Th2NbSi15 [P63mc], (21-30) surface by ML-DFT (r2SCAN) -> surface energy σ 1.1 J/m2
Tl in the Ag matrix (T = 450 K) by ML-DFT (r2SCAN) -> grain boundary segregation free energy -0.3 eV
yttrium arsenate(001) surface [Cmcm], from the bulk band edges by ML-r²SCAN+U -> valence band maximum below the vacuum level 6.2 eV
cubic boron antimonide, boron-site vacancy (V(B)) by ML-hybrid DFT (HSE06) (remark: further charges may be stable) -> trap level E_t − E_v (0/-) 0.4 eV
Y7Cu16Sc8BTe32 [P1] by ML-HSEsol -> heat of formation -0.9 eV per atom
Sr3Al2O6 [R3], (21-31) surface, from the bulk band edges by ML-r²SCAN+rVV10 -> valence band maximum below the vacuum level 5.0 eV
bcc Mo(100) covered by fcc Pd(100) by ML-r²SCAN+rVV10 (remark: this method failed a lab check) -> separation work 4.9 J/m2
1L-SnS/Ru(0001) by ML-r²SCAN+rVV10 -> work of adhesion W_adh for rigid separation 2.3 J/m2
1L-α-In2Se3 (octahedral In down)/NbSe2 by ML-r²SCAN+rVV10 -> work of adhesion W_adh for rigid separation 0.2 J/m2
Zn2TiO4 [P4322], Al on Zn's site, in the growth that favours it most by ML-r²SCAN with HSE06 band edges (remark: further charges may be stable) -> defect formation enthalpy with the Fermi energy at midgap -1.0 eV
HfSiO4(100) (zircon structure)–Pd(001) interface by ML-r²SCAN+rVV10 with HSE06 band edges -> Schottky barrier Φ_n 3.2 eV
Sr6Be2Ag3P18Ru [P-1] by ML-DFT (r2SCAN) (remark: without LO-TO splitting) -> top zone-centre optical mode 547 cm⁻¹
amorphous La58In27C15 oxide by ML-r²SCAN with HSE06's shift (remark: a learned potential made the glass; this method failed a lab check) -> predicted optical band gap E_g from the Tauc plot 4.2 eV
C16H15BrCl3NO2 [P-1] by ML-r²SCAN+rVV10 -> conduction-band effective mass 7 m0
AuZnSb [F-43m] by ML-r²SCAN, quasi-harmonic to first order -> average linear CTE at 300 K (r2SCAN) 17 ppm/K
amorphous BeO/GaSb gate stack by ML-r²SCAN with hybrid band edges, after melting in r²SCAN (remark: this method failed a lab check) -> conduction band offset (BeO relative to GaSb) 3.7 eV
melt-quenched amorphous Ta17Ba8.7Hf7.7O66.6 by ML-DFT (r2SCAN) (remark: a learned potential made the glass) -> ε(0) 16
ScNi4Ag [F-43m] by ML-DFT (r2SCAN) -> free-carrier plasma frequency 3.7 eV
KLiLaTaO5 [P4/nmm], neutral oxygen-site vacancy (V(O)), at the O-rich extreme by ML-r²SCAN+U -> formation energy E_f 6.3 eV
DyPtMg4 [Cmcm] by ML-DFT (r2SCAN) (remark: 4f levels left out) -> predicted E_gap 0.0 eV
Fr2ZrTe3O12 [R-3m] by ML-DFT (r2SCAN) -> valence-band hole effective mass 3.0 m0
ScTi4C3 [R-3m], (01-18) surface by ML-DFT (r2SCAN) -> surface energy σ 1.8 J/m2
GdRuZnSi6 [Pbam] by ML-DFT (r2SCAN) -> compression modulus 124 GPa
Pr3Si2O8Br [C2/c] by ML-DFT (r2SCAN) -> compression modulus 109 GPa
tetragonal Sn(100) on top of tetragonal CuInS2(110) by ML-r²SCAN+rVV10 with HSE06 band edges (remark: this method failed a lab check) -> Schottky barrier Φ_n 0.3 eV
Sr3Hf2O7 [Ccce] by ML-DFT (r2SCAN) -> ion-clamped dielectric constant (r²SCAN) 3.9
melt-quenched amorphous P14.8Zr13.2Y3.5O68.6 by ML-r²SCAN+rVV10 (remark: a learned potential made the glass) -> tensile modulus 79 GPa
RhSbAs [P21/c], interstitial Li by ML-DD-RSH-CAM (remark: further charges may be stable) -> trap level E_t − E_v (+/0) 0.5 eV
Cs2SnI3Cl(105) surface [Immm] by ML-r²SCAN+rVV10 -> surface energy σ 0.2 J/m2
Y6Ge3S14 [P3], Ge vacancy, in the growth that favours it most by ML-r²SCAN with HSE06 band edges (remark: further charges may be stable) -> defect formation enthalpy with the Fermi energy at midgap 0.7 eV
Cu16Cd7GeSi8Se24S8(111) surface [Cm] by ML-DFT (r2SCAN) -> surface energy σ 0.4 J/m2
RbKGeOSe2 [C2/m] by ML-r²SCAN+rVV10 -> predicted E_gap 2.7 eV